Properties predicted by machine learning for materials that may not exist (not calculations).

ML-r²SCAN run on Mg2HfSc3C6 (P3m1), (01-11) surface finished: surface energy = 1.37 J/m2
ML-HSE06 + SOC run on InGaAs (In content 93.75%)/In0.375Al0.375Ga0.25As0.5Sb0.5 heterostructure, (001) orientation, at the in-plane lattice constant of GaSb (remark: this method failed a lab check) finished: hole barrier from the first layer into the second = -0.18 eV
ML-r²SCAN run on Tl3PaGe2Te6 (C2/m, monoclinic) finished: mean electron mass = 11.1 m_e
ML-r²SCAN run on Au3Ge2Si3P6 (Cc, monoclinic) finished: electronic permittivity = 18.4